Learned estimates of DFT results (not calculations):

| crystal | symmetry | case | theory | result |
|---|---|---|---|---|
| Ag4 Li2 S3 | C2/m | - | ML-r2SCAN | elastic constant C12 37 GPa |
| Au1 Sr4 V3 | Pmm2 | - | ML-r2SCAN | B 26 GPa |
| Ra3 Se4 Sn1 Te1 | Cmcm | - | ML-r2SCAN and r2SCAN+rVV10 | ωLO,max 264 1/cm |
| Y3Pd2Al3Ge | Pmmn | - | ML-r2SCAN | minimum reflectance of the dip 46.3 % |
| Au6 N8 Nb9 W3 | P42/mmc | - | ML-r2SCAN | total DOS at the Fermi energy 0.383 per eV per atom |
| Co1 Fe1 Ru7 V7 | Fd-3m | - | ML-r2SCAN | magnitude of the spin polarization at the Fermi level 31.9 % |
| Cu2 Mg1 Se4 Si1 | I-42m | evaluated at temperature T = 300 K | ML-r2SCAN+rVV10 | κL 4.6 W m-1 K-1 |
| Gd(WO4)(OH) | P21/c | - | ML-r2SCAN | elastic constant C33 131 GPa |
| N1 Ti6 Y2 | P-3m1 | - | ML-r2SCAN | smallest intraband plasma frequency 1.59 eV |
| Ca3 Ga4 Lu1 Pd8 Sc1 | I4122 | - | ML-r2SCAN | interband ε2 at 1.5 eV 16.3 |
| Cs1 Cu1 Hf1 S1 Se2 | Cmcm | - | ML-r2SCAN | n-type DOS effective mass 1.33 m_0 |
| Se4 Y5 | R-3m | - | ML-r2SCAN | shear wave velocity 2.42 km/s |